ML estimates for known or invented materials (not simulated directly)

According to ML-r2SCAN+rVV10, the (1 0 0) surface plane of InCs2Sb2 (Pnma, orthorhombic) has a valence band maximum below the vacuum level of 2.74 eV. At the ML-DFT-HSE06 level, C6H14CuN4O12 (P-1) shows an estimated band-gap energy of 4.17 eV. At the ML-r2SCAN on a learned potential's paths level, interstitial Ti (Ti_{i}) diffusion in Al3Rh2MnTi3 (P-62m, hexagonal) (path: the easiest) shows an E_m of 0.67 eV. According to ML-r2SCAN+D3, amorphous GaAsTe (atomic ratio Ga:As:Te = 24:11:65) (remark: a learned potential made the glass) has a formation energy E_f of -0.11 eV per atom. At the ML-DFT-r2SCAN level, Zr4PtSi4 (Amm2) shows an incompressibility of 157 GPa. At the ML-r2SCAN+rVV10 with HSE06 band edges level, the interface between Sn(100) and LaScO3(001) shows a Schottky barrier height for electrons of 2.28 eV. At the ML-DFT-r2SCAN level, a PtTe2 contact on Ge(100) shows an interfacial energy of 0.60 J/m2. According to ML-DFT-r2SCAN, an IrSn contact on InP(100) has an interfacial energy of 0.65 J/m2. At the ML model of a dielectric-dependent hybrid+SOC level, the SrSnO3/PbZrxSn1−xO3 (x = 0.75) heterojunction (substrate: BaSn0.5Ti0.5O3(001)) (remark: this method failed a lab check) shows a conduction band offset ΔE_c (positive if lower in SrSnO3) of 0.40 eV. At the ML-DFT-r2SCAN level, crystalline PtW on amorphous ZrO2 with 4.5 O/nm² between them (remark: a learned potential made the glass) shows an unrelaxed W_ad of 3.10 J/m2. According to ML-DFT-r2SCAN, the (100) surface of Sr2Cd(BO3)2 (Ccce) has a surface energy σ of 0.76 J/m2. At the ML-DFT-r2SCAN level, amorphous Ta62Si28Y10 oxynitride with 28% N (remark: a learned potential made the glass) shows a formation energy E_f of -2.40 eV per atom. At the ML-r2SCAN+rVV10 level, amorphous Ge3Si (remark: a learned potential made the glass) shows a dens. of 4.93 g/cc. According to ML-r2SCAN+rVV10, ReWGaO8 (P3m1, trigonal) has an estimated band-gap energy of 3.74 eV. At the ML-r2SCAN+rVV10 level, As(0001)/ML Sb2Te3 shows a work per unit area to rigidly separate the interface of 0.29 J/m2. According to ML-DFT-r2SCAN, Ga6Ho2B (Fm-3m, cubic) (remark: 4f levels left out) has an estimated band-gap energy of 0.00 eV.